Approximate values from a learned model for known or invented materials.

Q: What does ML-r2SCAN+U give for Bi2NiF8 [R32]?
A: The hole mass is 6 m₀.

Task: estimate the ML-r2SCAN+D3 result for amorphous As27Te55Se18 (remark: a learned potential made the glass).
Answer: formation energy 0.1 eV atom⁻¹

Task: estimate the ML-r2SCAN result for the amorphous ZrO2/crystalline MoWC2 interface, with 7 interfacial O atoms per nm² (remark: a learned potential made the glass; this method failed a lab check).
Answer: eWF 4.4 eV

Task: estimate the ML-LDA result for NaMg2AlTe4 [P1].
Answer: formation enthalpy -0.7 eV atom⁻¹

Q: What does ML-r2SCAN and r2SCAN+rVV10 give for YBiCl6 (yttrium bismuth chloride) [C2, no. 5]?
A: The total (electronic + ionic) dielectric constant is 7.

Task: estimate the ML-r2SCAN+rVV10 result for cubic PtIn2 (111) deposited on monoclinic NdPO4 (001) (remark: this method failed a lab check).
Answer: ideal work of separation (W_sep) 0.6 J m-2

Q: What does ML-BEEF-vdW, on RPBE's structures give for a (100) slab of Ca2Pd5Ge2 (calcium palladium germanide) [P4/mmm, no. 123]?
A: The ΔE_ads of H* (DFT, BEEF-vdW) is -0.4 eV.

Task: estimate the ML-r2SCAN result for Y9Cu9Ni2Pd9 [Imm2].
Answer: plasma frequency ωp 3.2 eV